Estimated by a model fitted to DFT

Q: What does ML-r2SCAN+rVV10 give for titanium monoboride (101) on thorium monotelluride (110)?
A: The work of separation is 2.46 J/m².

Q: What does ML-r2SCAN+rVV10 give for LuRh2(111) on strontium metaantimonate (11-20) (remark: this method failed a lab check: work of separation)?
A: The work of separation is 3.96 J/m².